Approximate values from a learned model for possibly hypothetical materials (not first-principles results).

* bismuth iridium telluride BiIr2Te3 (space group Pc), (010) slab: ML-RPBE RPBE-calculated carbon adsorption energy ΔE_C* 3.77 eV
* La3Cu9Ga2 intermetallic (space group Immm), (103) slab: ML-RPBE RPBE-calculated carbon adsorption energy ΔE_C* 2.56 eV
* (130) CPrSc2Si surface (space group Cmcm): ML-r2SCAN meta-GGA E_ad of O using r²SCAN -3.32 eV
* nickel palladium sulfide Ni3Pd3S8 (space group R-3m), (01-18) slab: ML-r2SCAN meta-GGA E_ad of S using r²SCAN 0.00 eV